Approximate values from a learned model for real and hypothetical materials (not calculations):

Q: What does ML-HSE06 + spin-orbit coupling give for the interface of In₀.₈₁₂₅Al₀.₀₆₂₅Ga₀.₁₂₅P with In₀.₃₁₂₅Al₀.₆₈₇₅As₀.₉₃₇₅P₀.₀₆₂₅, strained to InP (001) (remark: this method failed a lab check)?
A: The valence band step from In₀.₃₁₂₅Al₀.₆₈₇₅As₀.₉₃₇₅P₀.₀₆₂₅ to In₀.₈₁₂₅Al₀.₀₆₂₅Ga₀.₁₂₅P is -0.12 eV.

Task: estimate the ML-HSE06 result for a substitutional indium impurity at the zinc site in Zn₅Se₄S (R3m) (remark: further charges may be stable).
Answer: trap level E_t − E_v (1+/0) 2.44 eV

Q: What does ML-r2SCAN with hybrid band edges give for the In₀.₈Ta₀.₂O₁.₇/1L WS₂ insulator-semiconductor interface (remark: a learned potential made the glass; this method failed a lab check)?
A: The conduction band step from WS₂ to In₀.₈Ta₀.₂O₁.₇ is -0.68 eV.

Q: What does ML-r2SCAN+rVV10 give for Ba2Sc2Sb2P (I4/mmm)?
A: The plasma frequency ω_p is 2.10 eV.